crystal  symmetry  theory  remark  result
Bi2Cu2MnTi2 (0 0 1)  I4/mmm, #139  ML-r2SCAN  -  surface energy per unit area 0.14 J m⁻²
amorphous Mg47Si31Al12Ta10 oxide  -  an ML model of a learned potential  -  mass density (ρ) 3.47 g/cm³
Y4Pb3O9 (3-2-12)  R3, #146  ML-r2SCAN  -  surface energy per unit area 0.82 J m⁻²
amorphous Zr0.43Hf0.25Si0.19Ti0.13Ox  -  ML-r2SCAN+rVV10  a learned potential made the glass  mass density (ρ) 5.67 g/cm³